Q: What does ML-r2SCAN+rVV10 give for the Cd(10$\bar{1}$0)/monolayer GeS junction?
A: The unrelaxed separation energy per unit area is 0.50 J/m^2.

Q: What does ML-r2SCAN+rVV10 give for the Os(0001)/monolayer WS$_2$ junction?
A: The unrelaxed separation energy per unit area is 1.35 J/m^2.

Q: What does ML-r2SCAN+rVV10 give for the Cd(10$\bar{1}$0)/monolayer Bi$_2$Se$_3$ junction?
A: The unrelaxed separation energy per unit area is 0.45 J/m^2.

Task: estimate the ML-r2SCAN+rVV10 result for the Cr(110)/monolayer GeS junction.
Answer: unrelaxed separation energy per unit area 4.61 J/m^2

Task: estimate the ML-r2SCAN+rVV10 result for the Sn(101)/monolayer WSi$_2$N$_4$ junction.
Answer: unrelaxed separation energy per unit area 0.29 J/m^2

Task: estimate the ML-r2SCAN+rVV10 result for monolayer MoSe2 on RuO2(110).
Answer: unrelaxed separation energy per unit area 0.42 J/m^2

Task: estimate the ML-r2SCAN+rVV10 result for monolayer PtTe2 on RhTe2.
Answer: unrelaxed separation energy per unit area 0.53 J/m^2

Task: estimate the ML-r2SCAN+rVV10 result for the Re(10$\bar{1}$0)/monolayer α-In$_2$Se$_3$ (octahedral In down) junction.
Answer: unrelaxed separation energy per unit area 4.57 J/m^2